Calculated results with some random noise added

| compound | symmetry | case | functional | result |
|---|---|---|---|---|
| 4H-SiC | - | phosphorus replacing a carbon atom beside a F_C substitution | approximate HSE06 | energy gain upon F_C(+1) + P_C(+1) → F_C–P_C(+2) 0.52 eV |
| diamond cubic Si | Fd-3m | indium in place of one silicon atom next to tellurium on the silicon site | approximate HSE06 | binding energy when E_F lies at mid-gap 1.56 eV |